Output of a DFT surrogate for possibly hypothetical materials (not simulated directly):

ML-r2SCAN predicts that ordered Hf$_{0.5}$Zr$_{2.5}$Cu [I4/mmm, no. 139] has an absorptive part of the interband relative permittivity at 5 eV of 8.21.
ML-r2SCAN gives NbSi [I4$_{1}$/a, no. 88] an absorptive part of the interband relative permittivity at 5 eV of 12.3.
ML-r2SCAN gives Zn$_{3}$Ca$_{4}$Ge [R$\bar{3}$m, no. 166] an absorptive part of the interband relative permittivity at 5 eV of 4.53.
ML-r2SCAN predicts that Ga$_{6}$O [R$\bar{3}$, no. 148] has an absorptive part of the interband relative permittivity at 5 eV of 4.23.
ML-r2SCAN gives SmOsZn3 [I4mm] an absorptive part of the interband relative permittivity at 5 eV of 7.19.
ML-r2SCAN predicts that Sn$_{4}$Cu$_{14}$Ga$_{7}$Zr$_{10}$Er$_{2}$ [Fm$\bar{3}$m, no. 225] has an absorptive part of the interband relative permittivity at 5 eV of 10.5.
ML-r2SCAN+rVV10 gives Bi$_{2}$Y$_{6}$SbSe$_{3}$ [C2/m, no. 12] an absorptive part of the interband relative permittivity at 5 eV of 8.5.
ML-r2SCAN gives In$_{3}$PdBa$_{4}$ [Pmm2, no. 25] an absorptive part of the interband relative permittivity at 5 eV of 3.98.
ML-r2SCAN predicts that Sc4NbTa3N8 [R-3m] has an absorptive part of the interband relative permittivity at 5 eV of 4.02.
ML-r2SCAN+rVV10 predicts that Ta$_{4}$GeMoSe$_{6}$S$_{6}$ [P$\bar{4}$2m, no. 111] has an absorptive part of the interband relative permittivity at 5 eV of 10.8.
ML-r2SCAN predicts that Li2Be6Ga3Ru6 [Cmmm] has an absorptive part of the interband relative permittivity at 5 eV of 8.5.
ML-r2SCAN gives Pd$_{2}$YBaSb$_{2}$ [P$\bar{3}$m1, no. 164] an absorptive part of the interband relative permittivity at 5 eV of 7.38.
ML-r2SCAN predicts that Ti2Co2Pt [P4/mbm] has an absorptive part of the interband relative permittivity at 5 eV of 9.5.
ML-r2SCAN predicts that Ag$_{4}$Cu$_{3}$ [I4/mmm, no. 139] has an absorptive part of the interband relative permittivity at 5 eV of 4.30.
ML-r2SCAN predicts that BaCaPd4Zr2 [P-6m2] has an absorptive part of the interband relative permittivity at 5 eV of 6.91.
ML-r2SCAN predicts that GaCo$_{2}$Mo$_{4}$ [R$\bar{3}$m, no. 166] has an absorptive part of the interband relative permittivity at 5 eV of 12.2.
ML-r2SCAN gives CaCu2Zn5 [Immm] an absorptive part of the interband relative permittivity at 5 eV of 4.13.
ML-r2SCAN predicts that WIr$_{4}$Al$_{2}$Nb$_{2}$Ti$_{9}$ [Pmmm, no. 47] has an absorptive part of the interband relative permittivity at 5 eV of 12.1.
ML-r2SCAN predicts that AgZn18W17N36 [P-6m2] has an absorptive part of the interband relative permittivity at 5 eV of 11.5.
ML-r2SCAN gives Al$_{4}$BeRh$_{5}$ [Cmcm, no. 63] an absorptive part of the interband relative permittivity at 5 eV of 5.47.
ML-r2SCAN predicts that Au$_{4}$PdBa$_{2}$Ge$_{3}$ [P$\bar{4}$m2, no. 115] has an absorptive part of the interband relative permittivity at 5 eV of 6.36.
ML-r2SCAN predicts that Al$_{2}$Zn$_{4}$Y$_{3}$ [C2/m, no. 12] has an absorptive part of the interband relative permittivity at 5 eV of 9.1.
ML-r2SCAN+rVV10 predicts that TiLa$_{2}$S$_{4}$ [R$\bar{3}$m, no. 166] has an absorptive part of the interband relative permittivity at 5 eV of 7.42.
ML-r2SCAN gives Y3Au4Ge2Ga2 [Immm] an absorptive part of the interband relative permittivity at 5 eV of 7.54.
ML-r2SCAN predicts that AlSn$_{2}$ [P321, no. 150] has an absorptive part of the interband relative permittivity at 5 eV of 3.77.
ML-r2SCAN gives Cu$_{2}$ScYSi$_{2}$ [P$\bar{3}$m1, no. 164] an absorptive part of the interband relative permittivity at 5 eV of 10.3.
ML-r2SCAN predicts that Cu$_{3}$RhCa$_{2}$Ge$_{4}$ [P$\bar{4}$m2, no. 115] has an absorptive part of the interband relative permittivity at 5 eV of 7.60.
ML-r2SCAN gives Ca2Mg3Zn3Sn4 [P3m1] an absorptive part of the interband relative permittivity at 5 eV of 4.77.
ML-r2SCAN gives YbW6As8 [R-3] an absorptive part of the interband relative permittivity at 5 eV of 15.0.
ML-r2SCAN predicts that SnV$_{3}$ [Fm$\bar{3}$m, no. 225] has an absorptive part of the interband relative permittivity at 5 eV of 8.37.
ML-r2SCAN gives CuNiW$_{2}$ [P$\bar{3}$, no. 147] an absorptive part of the interband relative permittivity at 5 eV of 13.3.
ML-r2SCAN predicts that InAuSr [P$\bar{6}$m2, no. 187] has an absorptive part of the interband relative permittivity at 5 eV of 5.14.